Values estimated by a neural network for known or invented materials.

ML-r2SCAN+U+rVV10 run on InUCl6 in R-3 finished: electron effective mass = 14 m_0
ML-r²SCAN run on Na4PdCrO6 in C2 finished: electron effective mass = 15 m_0
ML-r²SCAN run on Sc3FeO6 in P-4m2 finished: electron effective mass = 14 m_0
ML-r²SCAN run on Zr(HPO4)F2 in P2 finished: electron effective mass = 9 m_0
ML-r2SCAN+rVV10 run on RbTlAl2Cl8 in C2/c finished: electron effective mass = 1.4 m_0
ML-r2SCAN, without spin-orbit coupling, over all directions run on GdLu2Al5O12 in I-42d finished: electron effective mass = 3 m_0
ML-r2SCAN+rVV10 run on ordered CoAsTe0.5Se0.5 in P21 finished: electron effective mass = 1.9 m_0
ML-r2SCAN+rVV10 run on Rb2TaRhS4 in Fddd finished: electron effective mass = 4 m_0
ML-r2SCAN+U run on CdTaO4 in P2/c finished: electron effective mass = 4 m_0
ML-r2SCAN+U run on VSiO(PO4)2 in P-1 finished: electron effective mass = 12 m_0
ML-r2SCAN+rVV10 run on Na2SnBr6 in R-3 finished: electron effective mass = 1.1 m_0
ML-r²SCAN run on Ca2SrTeO6 in C2/m finished: electron effective mass = 0.6 m_0
ML-r2SCAN+rVV10 run on Zr8O8TeSe3S4 in P-1 finished: electron effective mass = 0.9 m_0
ML-r²SCAN run on Zn2Ti3O8 in P21/c finished: electron effective mass = 2.3 m_0
ML-r2SCAN+U+rVV10 run on palladium dioxide in P212121 finished: electron effective mass = 1.5 m_0
ML-r2SCAN+rVV10 run on NaAc5Te8 in I-4 finished: electron effective mass = 0.5 m_0
ML-r2SCAN+rVV10 run on C22H24N2EuO8 in P-1 finished: electron effective mass = 33 m_0
ML-r2SCAN+rVV10 run on C11H9N3 in P-1 finished: electron effective mass = 5 m_0
ML-r2SCAN+rVV10 run on K2TiH6 in Fm-3m finished: electron effective mass = 2.0 m_0
ML-r2SCAN+rVV10 run on TlHgGaCl4 in C2/m finished: electron effective mass = 0.8 m_0
ML-r2SCAN+rVV10 run on TlTeReO8 in P3m1 finished: electron effective mass = 1.1 m_0
ML-r²SCAN run on Li2ZrSe2S in Immm finished: electron effective mass = 0.5 m_0
ML-r²SCAN run on SiGeMo2O10 in P-6 finished: electron effective mass = 5 m_0
ML-r²SCAN run on Pt3V2Se8 in P-3 finished: electron effective mass = 1.0 m_0